Tutton salt Tl2Co(SeO4)2·6H2O, Co vacancy hopping, ion charge: 2, path: the easiest; ML-r²SCAN+U on a learned potential's paths; diffusion energy barrier: 1.24 eV